formula, method, remark, V_th shift [V]
amorphous SiO2/HfO2 with an oxide layer of 75% Ho and 25% Ga, ML-DFT (r2SCAN), a learned potential made the glass; this method failed a lab check; the HfO2 is largely crystalline, -0.265
stack with a mixed oxide of germanium (50%) and thulium (50%) between amorphous SiO₂ and amorphous HfO₂, ML-DFT (r2SCAN), a learned potential made the glass; this method failed a lab check; the HfO2 is largely crystalline, -0.130
amorphous SiO2/HfO2 with an oxide layer of 75% Ho and 25% Ge, ML-DFT (r2SCAN), a learned potential made the glass; this method failed a lab check; the HfO2 is largely crystalline, -0.285
stack with a mixed oxide of phosphorus (75%) and cerium (25%) between amorphous SiO₂ and amorphous HfO₂, ML-DFT (r2SCAN), a learned potential made the glass; this method failed a lab check; the HfO2 is largely crystalline, -0.635
stack with a mixed oxide of vanadium (50%) and uranium (50%) between amorphous SiO₂ and amorphous HfO₂, ML-DFT (r2SCAN), a learned potential made the glass; this method failed a lab check; the HfO2 is largely crystalline, -0.249
"a-SiO₂/a-HfO₂ (oxide layer: 50% Ce + 50% Nb, 3.6×10¹⁴ cations/cm²)", ML-DFT (r2SCAN), a learned potential made the glass; this method failed a lab check; the HfO2 is largely crystalline, -0.437
amorphous SiO2/HfO2 with an oxide layer of 75% Ba and 25% Na, ML-DFT (r2SCAN), a learned potential made the glass; this method failed a lab check; the HfO2 is largely crystalline, -1.452
stack with a mixed oxide of aluminum (75%) and boron (25%) between amorphous SiO₂ and amorphous HfO₂, ML-DFT (r2SCAN), a learned potential made the glass; this method failed a lab check; the HfO2 is largely crystalline, 0.136
amorphous SiO₂/HfO₂ stack with a layer of aluminum oxide, ML-DFT (r2SCAN), a learned potential made the glass; this method failed a lab check; the HfO2 is largely crystalline, 0.200
stack with a mixed oxide of cesium (75%) and indium (25%) between amorphous SiO₂ and amorphous HfO₂, ML-DFT (r2SCAN), a learned potential made the glass; this method failed a lab check; the HfO2 is largely crystalline, -1.819
stack with a mixed oxide of actinium (75%) and gadolinium (25%) between amorphous SiO₂ and amorphous HfO₂, ML-DFT (r2SCAN), a learned potential made the glass; this method failed a lab check; the HfO2 is largely crystalline, -0.579
stack with a mixed oxide of tungsten (75%) and cerium (25%) between amorphous SiO₂ and amorphous HfO₂, ML-DFT (r2SCAN), a learned potential made the glass; this method failed a lab check; the HfO2 is largely crystalline, -0.393
amorphous SiO₂/HfO₂ stack with a layer of molybdenum oxide, ML-DFT (r2SCAN), a learned potential made the glass; this method failed a lab check; the HfO2 is largely crystalline, -0.245
stack with a mixed oxide of europium (50%) and tungsten (50%) between amorphous SiO₂ and amorphous HfO₂, ML-DFT (r2SCAN), a learned potential made the glass; this method failed a lab check; the HfO2 is largely crystalline, -0.291
amorphous SiO2/HfO2 with an oxide layer of 75% Ho and 25% Th, ML-DFT (r2SCAN), a learned potential made the glass; this method failed a lab check; the HfO2 is largely crystalline, -0.342